However they are worded, all statements below give machine-learned estimates of the named method's results, not calculations or measurements. Some random noise has been added.

Entry for the As_Ge substitutional defect at the plane of contact between amorphous La0.6Al0.4O1.5 and Ge(001) (remark: an idealized interface; a learned potential made the glass): ML-predicted r2SCAN segregation energy (best interface site versus semiconductor bulk, negative values favour pile-up) = -0.38 eV.
The short answer is that the ML-predicted HSE06 neutral-state binding energy for a pair of adjacent defects in SiGe (F-43m) comprising a single Zr atom replacing Si and the Ta_Ge substitutional defect is about 2.1 eV.
[ML-predicted HSE06] The binding energy of the added interstitial for the Ag interstitial bound to a vacancy with four S on neighbouring lattice sites in silicon (remark: all defects neutral) is 1.83 eV.
This section concerns NiAl(110) in contact with YF3(010) (β-YF3 structure) across an interface containing B impurities at 9.6e14 cm⁻² (remark: not checked against measurements), whose relaxed separation work in ML-predicted r2SCAN is 0.06 J/m2.
Our ML-predicted HSE06 estimate of the pairwise binding energy for a single Fe interstitial next to a single O atom replacing Si in Si (remark: all defects neutral) is 2.4 eV.
For the dopant segregation energy of Te occupying one Si site at the junction of amorphous Al2O3 and Si(001) (remark: an idealized interface; a learned potential made the glass), ML-predicted r2SCAN yields -3.1 eV.
The ML-predicted HSE06 number for the incremental binding energy (separate cluster and interstitial minus the combined complex, all neutral) of an interstitial Fe atom bound to the S2V complex in Si (Fd-3m) is 2.4 eV.
For the film-substrate work of separation (including relaxation, with the impurity remaining on the surface where it is more stable) for an overlayer of Cu(001) on Sr-ended cubic perovskite-type SrMoO3(001) with 1/2 ML of Cl at the buried interface (remark: this method has passed no lab check, and failed one on pairs that react), the ML-predicted r2SCAN+rVV10 value is about 0.80 J/m2.
Question: For Pd on the Si sublattice and a substitutional Sr atom side by side in Si (Fd-3m) (remark: all defects neutral), what is the pair binding energy in ML-predicted HSE06? Answer: 1.98 eV.
The entry for P on the O sublattice and the Re_Zr substitutional defect in adjacent positions in the monoclinic ZrO2 lattice (remark: all defects neutral) records the ML-predicted HSE06 defect-pair binding energy as 2.43 eV.
If ML-predicted r2SCAN is used for one Cu atom in an interstitial position at the buried interface of amorphous SrO-covered SiGe(001) (remark: an idealized interface; a learned potential made the glass), the resulting energy of segregation (dopant at the optimal interface site minus dopant in the semiconductor) is -0.8 eV.
The ML-predicted HSE06 result for the defect binding energy (pair and separate parts all uncharged, positive means bound) of Cl at a site normally held by Si as a nearest neighbour of interstitial Cu in silicon is 1.6 eV.
System: the interface between NiAl(110) and Li2O(110) (antifluorite structure) containing Si at an areal density of 5.7 nm^-2 (remark: not checked against measurements); functional: ML-predicted r2SCAN; work of separation after relaxation: about 1.28 J/m2.
With exchange and correlation described by ML-predicted r2SCAN+rVV10, the relaxed adhesion energy (work per area to split the interface, minimized over which surface keeps the impurity) for TiSi2(001) (C49 structure) covered first with C at a coverage of 1/3 ML and then with TiN(001) (remark: this method has passed no lab check, and failed one on pairs that react) is 1.0 J/m².
For Nb(110) on ζ-Fe2N-type V2C(111) with 6.7 atoms of N per square nanometre trapped beneath the film (remark: not checked against measurements), the ML-predicted r2SCAN impurity-modified work of separation is 4.0 J/m².
